Properties predicted by machine learning for materials that may not exist (not simulated directly):

Calculations on Na2Ti6O13 (space group C2/m) with ML-r2SCAN yield a predicted gap slope with log volume of -1.8 eV.

Calculations on Sr6CaMn3Pd3Pt7 (space group P3m1) with ML-r2SCAN yield a sunlight absorbed by an opaque piece of 48 %.

With ML-r2SCAN+rVV10, we obtain for RbNaBr2 (space group P1) a bulk over shear modulus of 2.1.

With ML-r2SCAN, we obtain for Li3GaGeO5 (space group Pna21) a highest polar longitudinal frequency of 851 cm-1.